- Pd13Ge2(-211) (space group P-1): ML-r2SCAN+rVV10 surface energy γ 1.73 J/m^2
- PtHf8Cr7C16(001) (space group P-1): ML-DFT-r2SCAN surface energy γ 1.58 J/m^2
- Nb2S(10-13) (space group P6_3/mmc): ML-r2SCAN+D4 surface energy γ 1.84 J/m^2
- Sc6GeSbC2(131) (space group Cmcm): ML-DFT-r2SCAN surface energy γ 1.43 J/m^2